Estimated by a model fitted to DFT

| compound | symmetry | system | method | remark | result |
|---|---|---|---|---|---|
| monoclinic HfO2 | P21/c | Ti_Hf-Ni_i complex | surrogate HSE06 | - | reaction energy gain for Ti_Hf(0) + Ni_i(0) → Ti_Hf–Ni_i(0) 0.58 eV |
| α-quartz SiO2 | - | Li_Si-N_O pair | ML-HSE06 | - | Fermi-level-dependent binding energy at mid-gap 2.08 eV |
| crystalline InGaZnO4, with Ga and Zn ordered in rows | - | Be on the Zn site paired with a Sb_Zn substitution | ML-estimated HSE06 | shallow levels aren't counted | +2/+1 transition level relative to the CBM (downward) 0.87 eV |
| 2H-moly disulfide | - | defect pair of a vanadium interstitial and substitutional La on the Mo site | ML-hybrid DFT (HSE06) | shallow levels aren't counted | (+1/0) defect level above the top of the valence band 1.15 eV |
| hexagonal La2O3 | - | 1NN complex of the N_O substitutional defect with one Ti atom in place of a host La atom | ML-HSE06 | - | binding energy (positive if they attract) (between neutral defects) 2.06 eV |
| Hf0.5Zr0.5O2 in hafnia's polar orthorhombic form, with Hf and Zr in alternate (001) planes | - | In on Zr's site next to Ta on Zr's site | ML-predicted HSE06 | shallow levels aren't counted | ε(+1/0) − E_V 0.52 eV |
| tetragonal SrTiO3 | I4/mcm | Sn on the Sr sublattice immediately neighbouring C occupying one Sr site | ML-estimated HSE06 | - | equilibrium binding energy at the host's own trapped hole's level 0.44 eV |
| 4H-SiC | - | complex of N on the Si site and a H atom at an interstitial site | ML-HSE06 | - | fixed-charge binding energy (q = +1) 1.87 eV |
| 2H-AlN | - | nearest-neighbour configuration of an interstitial Li atom and W on the Al sublattice | ML-HSE06 | shallow levels aren't counted | energy of the +4/+3 transition above the valence band top 1.15 eV |
| InGaAs2 | - | Au on interstitial sites in charge state -1, ordered zinc-blende | ML-estimated HSE06 | - | activation energy for migration 0.56 eV |
| MgO | Fm-3m | P atom occupying an O site next to substitutional Zn on the Mg sublattice | estimated HSE06 | - | binding energy (positive if they attract) (P_O(-1) + Zn_Mg(0) → P_O–Zn_Mg(-1)) 0.87 eV |
| wurtzite GaN | - | Sb on Ga's site next to interstitial Ga | ML-estimated HSE06 | - | Fermi-level-dependent binding energy at the valence band's top -2.63 eV |